ML-r2SCAN+rVV10 predicts that RbPSeS2 (space group Immm, No. 71) (T = 300 K) has a lattice thermal conductivity κ_pure of isotopically pure material of 0.67 W/(m K).

ML-r2SCAN+rVV10 predicts that ZnGaAsS (space group R3m, No. 160) has a direction-averaged phonon thermal conductivity of the isotopically pure crystal at 300 K from the Boltzmann transport equation with r2SCAN of 21.9 W/(m K).

ML-r2SCAN+U gives La2MoO6 (space group P-1, No. 2) (T = 300 K) a lattice thermal conductivity κ_pure of isotopically pure material of 2.35 W/(m K).

ML-r2SCAN predicts that Cs3K4NaLi4As4 (space group R-3m, No. 166) (T = 300 K) has a lattice thermal conductivity κ_pure of isotopically pure material of 0.71 W/(m K).

ML-r2SCAN gives Rb4PbO4 (space group Pmmm, No. 47) (T = 300 K) a lattice thermal conductivity κ_pure of isotopically pure material of 0.83 W/(m K).

ML-r2SCAN predicts that ScAlTiO5 (space group Cm, No. 8) (temperature: 300) has a direction-averaged phonon thermal conductivity of the isotopically pure crystal at 300 K from the Boltzmann transport equation with r2SCAN of 9.9 W/(m K).

ML-r2SCAN+U predicts that MnCr2PbS3O3 (space group R3, No. 146) (T = 300 K) has a lattice thermal conductivity κ_pure of isotopically pure material of 4.0 W/(m K).

ML-r2SCAN+rVV10 gives BaB4N5H (space group P21/c, No. 14) (temperature: 300) a direction-averaged phonon thermal conductivity of the isotopically pure crystal at 300 K from the Boltzmann transport equation with r2SCAN of 5.4 W/(m K).

ML-r2SCAN predicts that scheelite-type NaBiW2O8 (space group I-4, No. 82) (T = 300 K) has a lattice thermal conductivity κ_pure of isotopically pure material of 1.26 W/(m K).

ML-r2SCAN+rVV10 predicts that Ca5Al2Ga3As5Se5 (space group C2, No. 5) (temperature: 300) has a direction-averaged phonon thermal conductivity of the isotopically pure crystal at 300 K from the Boltzmann transport equation with r2SCAN of 1.37 W/(m K).

ML-r2SCAN+rVV10 predicts that BaYAuS3 (space group Cmcm, No. 63) (temperature: 300) has a direction-averaged phonon thermal conductivity of the isotopically pure crystal at 300 K from the Boltzmann transport equation with r2SCAN of 1.58 W/(m K).

ML-r2SCAN+rVV10 predicts that AgGaMo2O8 (space group C2/c, No. 15) has a direction-averaged phonon thermal conductivity of the isotopically pure crystal at 300 K from the Boltzmann transport equation with r2SCAN of 1.61 W/(m K).

ML-r2SCAN predicts that LiDySbPO6 (space group C2/c) has a direction-averaged phonon thermal conductivity of the isotopically pure crystal at 300 K from the Boltzmann transport equation with r2SCAN of 2.43 W/(m K).

ML-r2SCAN gives CaGa4O7 (space group C2/c, No. 15) a direction-averaged phonon thermal conductivity of the isotopically pure crystal at 300 K from the Boltzmann transport equation with r2SCAN of 6.6 W/(m K).

ML-r2SCAN predicts that Ba3Sr5Mg10As12 (space group P-3m1, No. 164) (T = 300 K) has a lattice thermal conductivity κ_pure of isotopically pure material of 3.19 W/(m K).

ML-r2SCAN predicts that BaPdPt2O6 (space group Cmmm, No. 65) (T = 300 K) has a lattice thermal conductivity κ_pure of isotopically pure material of 32.1 W/(m K).